These calculated values have been blurred a little, so none is exact

rutile TiO2, C_O–V_O pair in the 0 charge state by approximate HSE06 (remark: The test that the top is a first-order saddle didn't settle) -> kinetic barrier to long-range diffusion (in all three dimensions) 1.26 eV
HfO2, Ti on the Hf site paired with a Hf vacancy in the -4 charge state, polar orthorhombic by approximate r2SCAN -> migration enthalpy (along [0 0 1]) 2.19 eV